Learned estimates of DFT results for materials that may not exist (not simulated directly):

We ran ML-r²SCAN+rVV10 on a-SiBNH (atomic ratio Si:B:N:H = 16:45:6:33, 1.614 g/cc) (remark: a learned potential made the glass; the potential biases the coordination) and found that its mean coordination number ⟨r⟩ is 5.0. We ran ML-r²SCAN+rVV10 on a-Si$_{0.57}$Te$_{0.34}$Mg$_{0.09}$ (remark: a learned potential made the glass) and found that its mean coordination number ⟨r⟩ is 3.6. We ran ML-r²SCAN+rVV10 on a-Se$_{0.65}$Te$_{0.2}$Sn$_{0.15}$ (remark: a learned potential made the glass) and found that its mean coordination number ⟨r⟩ is 2.5. When Co$_{0.65}$W$_{0.15}$B$_{0.12}$Zr$_{0.08}$ amorphous alloy is calculated with ML-r²SCAN (remark: a learned potential made the glass), the mean coordination number ⟨r⟩ is 12.2. We ran ML-r²SCAN on Mo$_{0.69}$Al$_{0.16}$Zr$_{0.1}$Co$_{0.05}$ amorphous alloy (remark: a learned potential made the glass) and found that its mean coordination number ⟨r⟩ is 12.8. When Ni$_{0.7}$Hf$_{0.16}$As$_{0.14}$ amorphous alloy is calculated with ML-r²SCAN (remark: a learned potential made the glass), the mean coordination number ⟨r⟩ is 11.7. When Ta$_{0.65}$In$_{0.24}$Zr$_{0.11}$ amorphous alloy is calculated with ML-r²SCAN (remark: a learned potential made the glass), the mean coordination number ⟨r⟩ is 12.1. We ran ML-r²SCAN+rVV10 on a-Se$_{0.78}$P$_{0.22}$ (remark: a learned potential made the glass) and found that its mean coordination number ⟨r⟩ is 2.3. When amorphous Sb46Te47S7 is calculated with ML-r²SCAN+rVV10 (remark: a learned potential made the glass), the mean coordination number ⟨r⟩ is 2.6. When Ni$_{0.53}$Lu$_{0.32}$B$_{0.09}$Si$_{0.06}$ amorphous alloy is calculated with ML-r²SCAN (remark: a learned potential made the glass), the mean coordination number ⟨r⟩ is 11.2. When amorphous titanium-sulfur (50 at.% Ti and 50 at.% S) is calculated with ML-r²SCAN+rVV10 (remark: a learned potential made the glass), the mean coordination number ⟨r⟩ is 8.3. We ran ML-r²SCAN on La$_{0.47}$Ti$_{0.28}$Ca$_{0.21}$W$_{0.04}$ amorphous alloy (remark: a learned potential made the glass) and found that its mean coordination number ⟨r⟩ is 11.9. We ran ML-r²SCAN+rVV10 on a-Se$_{0.65}$S$_{0.19}$Al$_{0.16}$ (remark: a learned potential made the glass) and found that its mean coordination number ⟨r⟩ is 2.6. When a-SiBCH (atomic ratio Si:B:C:H = 35:9:50:6, 2.002 g/cc) is calculated with ML-r²SCAN+rVV10 (remark: a learned potential made the glass; the potential biases the coordination), the mean coordination number ⟨r⟩ is 3.7. When a-Se$_{0.4}$Ca$_{0.24}$Te$_{0.23}$Sn$_{0.13}$ is calculated with ML-r²SCAN+rVV10 (remark: a learned potential made the glass), the mean coordination number ⟨r⟩ is 4.0. We ran ML-r²SCAN+rVV10 on amorphous silicon-boron-nitrogen (70 at.% Si, 9 at.% B and 21 at.% N, 2.525 g/cc) (remark: a learned potential made the glass; the potential biases the coordination) and found that its mean coordination number ⟨r⟩ is 3.8. When a-C$_{0.63}$Co$_{0.22}$B$_{0.15}$ (2.213 g/cc) is calculated with ML-r²SCAN+rVV10 (remark: a learned potential made the glass; the potential biases the coordination), the mean coordination number ⟨r⟩ is 4.3. When a-Te$_{0.82}$Sb$_{0.12}$In$_{0.06}$ is calculated with ML-r²SCAN+rVV10 (remark: a learned potential made the glass), the mean coordination number ⟨r⟩ is 2.6. We ran ML-r²SCAN+rVV10 on a-Zr$_{0.54}$H$_{0.32}$C$_{0.07}$Ag$_{0.07}$ (1.583 g/cc) (remark: a learned potential made the glass; the potential biases the coordination) and found that its mean coordination number ⟨r⟩ is 8.2. We ran ML-r²SCAN+rVV10 on a-S$_{0.92}$Ta$_{0.08}$ (remark: a learned potential made the glass) and found that its mean coordination number ⟨r⟩ is 2.4. We ran ML-r²SCAN on Mo$_{0.54}$W$_{0.38}$Al$_{0.08}$ amorphous alloy (remark: a learned potential made the glass) and found that its mean coordination number ⟨r⟩ is 12.9. We ran ML-r²SCAN+rVV10 on amorphous C72Si11H12N5 at 2.744 g/cm³ (remark: a learned potential made the glass; the potential biases the coordination) and found that its mean coordination number ⟨r⟩ is 3.5. We ran ML-r²SCAN+rVV10 on amorphous Al15Ba60S25 (remark: a learned potential made the glass) and found that its mean coordination number ⟨r⟩ is 8.4. We ran ML-r²SCAN+rVV10 on a-Ge$_{0.46}$Te$_{0.22}$S$_{0.2}$Sb$_{0.12}$ (remark: a learned potential made the glass) and found that its mean coordination number ⟨r⟩ is 3.1.